Estimated by a model fitted to DFT

Q: What does ML-HSE06 hybrid DFT give for B on Si's site next to Be on C's site in 4H-SiC [P63mc] (remark: shallow levels aren't counted)?
A: The transition level ε(2−/3−) measured from the VBM is 2.81 eV.

Task: estimate the estimated HSE06 hybrid DFT result for a pair made of a Sn-on-Si substitution and a Zr-on-Si substitution in zircon-type hafnium orthosilicate (remark: shallow levels aren't counted).
Answer: transition level ε(+/0) measured down from the CBM 6.86 eV

Task: estimate the ML-HSE06 hybrid DFT result for a pair made of the Na interstitial and the vanadium interstitial in cubic carbon [Fd-3m, cubic] (remark: shallow levels aren't counted).
Answer: transition level ε(+/0) measured from the VBM 3.32 eV

Q: What does surrogate HSE06 hybrid DFT give for a pair made of a Si-on-Be substitution and the Cr interstitial in bromellite (beryllia) (remark: shallow levels aren't counted)?
A: The transition level ε(2−/3−) measured from the VBM is 9.11 eV.

Q: What does estimated HSE06 hybrid DFT give for a pair made of a Ge-on-Si substitution and the Cl interstitial in sinoite (disilicon dinitride oxide)?
A: The association energy (positive if bound) for neutral pair from neutral constituents is 0.31 eV.

Q: What does ML-HSE06 hybrid DFT give for a pair made of a Nb-on-Mg substitution and the Ni interstitial in cubic magnesia [Fm-3m, cubic] (remark: shallow levels aren't counted)?
A: The transition level ε(−/2−) measured down from the CBM is 0 eV.

Task: estimate the surrogate HSE06 hybrid DFT result for a pair made of a Ge-on-Al substitution and a Se-on-O substitution in α-aluminium oxide (remark: shallow levels aren't counted).
Answer: transition level ε(3+/2+) measured from the VBM 0.81 eV

Q: What does ML-estimated HSE06 hybrid DFT give for a pair made of a Mn-on-Zn substitution and the Li interstitial in wurtzite zinc(II) oxide [P63mc, hexagonal]?
A: The association energy (positive if bound) for (Mn_Zn–Li_i)^{2+} formed from Mn_Zn^{+} + Li_i^{+} is -0.44 eV.